Estimated by a model fitted to DFT

We ran ML-HSE06 on a complex of substitutional Li on the Ca sublattice and a Cl interstitial in fluorite CaF2 (remark: shallow levels aren't counted) and found that its E_C − ε(+2/+1) is 8.82 eV.

When a complex of the O vacancy and a Hf atom at an interstitial site in monoclinic HfO2 is calculated with surrogate HSE06, the binding energy in the neutral charge state is 2.12 eV.

When the first-neighbour pair formed by a single Cr interstitial and substitutional Bi on the Si site in diamond cubic Si (space group Fd-3m) is calculated with estimated HSE06, the binding energy (positive if they attract) (Fermi level at mid-gap) is -0.27 eV.

We ran ML-estimated r2SCAN on S on the O site paired with a O vacancy in charge state 0 in garnet Y3Al5O12 and found that its energy barrier for diffusion (excluding formation) is 3.56 eV.

When F on O's site next to Mn on Zn's site in InGaZnO4 (space group P2/m) (an ordered alloy) is calculated with ML-estimated HSE06 (remark: shallow levels aren't counted), the transition level above valence band (+2/+1) is 0.76 eV.

We ran estimated r2SCAN on interstitial Mn in charge state 0 in Y2O3 (space group Ia-3) (bixbyite) and found that its migration enthalpy is 0.93 eV.

We ran estimated HSE06 on the F_O-Fe_i pair in HfZrO4 (space group Pc) (an ordered alloy) and found that its complex binding energy with E_F at mid-gap is -0.12 eV.

When P on the Si sublattice with substitutional S on the O site as its nearest neighbour in low quartz (SiO2) is calculated with ML-estimated HSE06 (remark: shallow levels aren't counted), the transition level for +2/+1 relative to the VBM is 0.02 eV.

We ran ML-HSE06 on an extra, interstitial N atom next to an O atom at an interstitial site in β-Ga2O3 (space group C2/m) and found that its neutral binding energy is 0.65 eV.

When the interstitial Sn atom carrying total charge +1 in SiGe (space group F-43m) (ordered zinc-blende) is calculated with ML-predicted r2SCAN, the migration barrier is 1.31 eV.

We ran surrogate HSE06 on Mo occupying one In site paired with Ti occupying one In site at nearest-neighbour distance in bixbyite In2O3 (remark: shallow levels aren't counted) and found that its transition level above valence band (+3/+2) is 2.07 eV.

We ran estimated HSE06 on Cd on Ga's site next to Cu on Ga's site in zinc-blende GaAs (space group F-43m) (remark: shallow levels aren't counted) and found that its transition level above valence band (0/-1) is 0.12 eV.

We ran surrogate HSE06 on scandium at a silicon site beside an oxygen atom occupying a nitrogen site in sinoite (Si2N2O) and found that its complex binding energy for total charge -2 is 0.11 eV.

When Sr on Zn moving with a neighbouring V_Zn in the -2 charge state in zinc-blende ZnS is calculated with ML-estimated r2SCAN, the energy barrier for diffusion (excluding formation) is 1.7 eV.

We ran ML-estimated r2SCAN on Ti interstitial carrying total charge +4 in SiC (space group P63mc) (4H) and found that its migration barrier is 2.43 eV.

When Cl at a site normally held by S in the first coordination shell of a vacancy left by a missing S atom in 2H-WS2 (space group P63/mmc) is calculated with estimated HSE06, the binding energy (positive if they attract) (Cl_S(+1) + v_S(-1) → Cl_S–v_S(0)) is 0.66 eV.

When the Be_Ga-Ga_i pair in wurtzite GaN is calculated with ML-predicted HSE06 (remark: shallow levels aren't counted), the location of ε(+2/0) above the valence band edge is 2.94 eV.

When a single Mn interstitial and Sn at a site normally held by Zr on neighbouring sites in monoclinic ZrO2 is calculated with ML-HSE06, the binding energy (positive if they attract) (Sn_Zr(0) + Mn_i(0) → Sn_Zr–Mn_i(0)) is 0.31 eV.

When C on Si's site next to Sn on Hf's site in hafnon, HfSiO4 is calculated with ML-HSE06 (remark: shallow levels aren't counted), the thermodynamic charge transition level (0/-2) from the valence band is 4.94 eV.

We ran estimated HSE06 on the nearest-neighbour pair of the Al-on-O substitution and the Sc_Al substitutional defect in α-Al2O3 and found that its fixed-charge binding energy for Al_O(0) + Sc_Al(0) → Al_O–Sc_Al(0) is 0.76 eV.

When zinc at a zirconium site next to a missing oxygen atom in zircon-type ZrSiO4 is calculated with ML-HSE06, the binding energy for Zn_Zr(-2) + v_O(+2) → Zn_Zr–v_O(0) is 2.26 eV.

When Lu substituting for Ti and one Mg atom in place of a host Ti atom side by side in anatase TiO2 is calculated with ML-predicted HSE06, the pair binding energy (Lu_Ti(-1) + Mg_Ti(-2) → Lu_Ti–Mg_Ti(-3)) is -0.2 eV.

When Ga interstitial with charge -1 in wurtzite BeO is calculated with ML-r2SCAN, the hopping barrier for long-range diffusion is 1.05 eV.

When a pair made of vanadium at an interstitial site and a P-for-O substitution in α-quartz germanium(IV) oxide is calculated with ML-HSE06 hybrid DFT, the association energy (positive = bound) for neutral defects is 2.97 eV.